Rough figures, taken from calculations and perturbed at random.

Based on approximate r2SCAN, the (+1/0) level relative to the valence band maximum for Si on Ga's site next to Si on Ga's site in zinc-blende GaP (F-43m) is estimated at about 1.76 eV.
For a system consisting of a N_P-Si_In pair in zinc-blende InP (F-43m, No. 216) (remark: at or just beyond a band edge in HSE06), the approximate r2SCAN (+1/0) level relative to the valence band maximum is 1.4 eV.
System: Be on Ga's site next to In on Ga's site in beta-Ga2O3 (C2/m); functional: approximate HSE06; (+1/0) level relative to the valence band maximum: 0.6 eV.
Here the (+4/+3) level relative to the valence band maximum for a Si_Hf-Si_Hf pair in zircon-type HfSiO₄ (remark: Si_Hf–Si_Hf(+4) may not be converged) is given by approximate PBE0 as 0.8 eV.
The approximate HSE06 functional places the (-1/-2) level relative to the valence band maximum for a Be_B-V_N pair in hexagonal BN at about 5.17 eV.
As for Ca on Hf's site next to N on O's site in monoclinic HfO2 (P21/c), the (+3/+2) level relative to the valence band maximum with approximate r2SCAN comes out at 0.62 eV.
In this work, the (+6/+4) level relative to the valence band maximum for an Al_Ga-S_O pair in beta-Ga₂O₃ (remark: Al_Ga–S_O(+6) can rearrange into a lower defect; Al_Ga–S_O(+6) may not be converged; the host may rearrange around Al_Ga–S_O(+4); the host may rearrange around Al_Ga–S_O(+6)) at the approximate HSE06 level is about 0.25 eV.
Evaluating the (+1/-1) level relative to the valence band maximum for Sr on Zr's site next to interstitial H in monoclinic ZrO2 (P21/c) (remark: the host may rearrange around Sr_Zr–H_i(+1)) with approximate HSE06 gives about 0.9 eV.
With approximate r2SCAN, the (+2/+1) level relative to the valence band maximum for a Li_Ga-Ti_Ga pair in monoclinic Ga₂O₃ is -0.1 eV.
For Sr_Hf in monoclinic HfZrO₄ (Pc, No. 7, long-range-ordered alloy) (remark: the host may rearrange around Sr_Hf(+2); the host may rearrange around Sr_Hf(+1)), approximate r2SCAN gives the (+2/+1) level relative to the valence band maximum as about -0.4 eV.
If approximate HSE06 is used for Mg on In's site next to Si on In's site in bixbyite In2O3 (Ia-3), the resulting (+1/0) level relative to the valence band maximum is about 1.26 eV.
The entry for As on N's site next to Fe on Ga's site in wurtzite GaN (P63mc) records the approximate HSE06 (+1/0) level relative to the valence band maximum as 1.56 eV.
Approximate PBE0 (-1/-2) level relative to the valence band maximum for Be on Al's site next to a vacancy of N in wurtzite AlN (P63mc) (remark: at or just beyond a band edge in HSE06): about 5.8 eV.
For Be on Ga's site next to N on O's site in β-Ga2O3 (C2/m) (remark: Be_Ga–N_O(+2) has rearranged away from the named sites; the host may rearrange around Be_Ga–N_O(+2); the host may rearrange around Be_Ga–N_O(+3)), we find the approximate r2SCAN (+3/+2) level relative to the valence band maximum to be 0.07 eV.
Within the approximate PBE0 approximation, the (+2/+1) level relative to the valence band maximum for a Ti_Hf-Nᵢ pair in monoclinic HfO₂ (remark: Ti_Hf–N_i can rearrange into a lower defect) takes the value about 2.82 eV.
Next is an Al_Si-N_O pair in α-quartz SiO₂ (P3₂21, No. 154), where approximate PBE0 puts the acceptor ionization energy (0/-1) at about 3.49 eV.
With exchange and correlation described by approximate PBE0, the (+1/0) level relative to the valence band maximum for interstitial O next to interstitial O in monoclinic HfO2 (P21/c) (remark: O_i–O_i(0) is lower with its parts further apart) is about 1.39 eV.
